Estimates, from a fitted model

For each compound: ML-estimated bulk modulus [GPa]; ML-estimated Debye temperature Θ_D [K]
Y4Ca3Cu3Sb6, 56 281
Sr8Si7, 46 310
BaMo6Au8, 160 231
SiIn, 59 259
I2O7, 28 275
Mg2SiAg2O5, 110 407
Pd10Fe2Y, 170 290
SbN2, 66 338
RuC2, 320 732
Pt3B1.94Sn0.06 [R-3c], 250 267
CaHf6B11, 220 642
La4B3O10, 120 426
Ni3Cu2, 170 410
Fe0.25Co0.75Te0.92, 53 211
SrSm3In3S10, 74 280
ZrSn3, 80 262
SiC1.017B0.0135Ga0.0015, 210 1089
Sr0.9Eu0.1N [C2/m], 61 295
Y2CuS4, 76 294
GaVS4, 26 253
BeAl2Ga3Sb3O16, 190 589
HgS0.64Se0.36, 56 154
K2GdH4N3, 33 308
O7H5, 11 304
AgCoS2, 90 272
Ga3Ge, 59 278
Ce0.54Ca0.46, 19 164
Si2Mo3C, 240 471
Ga2Mo2O, 140 360
TaIr2, 320 328
TaAg, 160 266
LaOBr0.06I0.94, 33 199